Estimated by a model fitted to DFT

We ran estimated HSE06 on the nearest-neighbour pair of Be on the B sublattice and the Ge_B substitutional defect in cubic BN and found that its binding energy for all-neutral constituents is 6.41 eV. We ran ML-predicted r2SCAN on Si migration by the interstitial mechanism in Al2O3 (C2/m) (θ-phase, charge +2) and found that its migration barrier is 0.94 eV. When vacancy-mediated As diffusion in TiO2 (I41/amd) (anatase, on O's site, paired with a vacancy of O, charge +1) is calculated with ML-predicted HSE06, the diffusion barrier is 2.3 eV. We ran ML-HSE06 on a nearest-neighbor pair of a Be_i interstitial and Hf at a Si site in α-quartz SiO2 and found that its binding energy for all-neutral constituents is 0.61 eV.